{"formula": "triclinic Ti₃VGaO₈", "sg": "P1, #1", "xc": "ML-HSE06", "predicted band-gap energy [eV]": 1.38}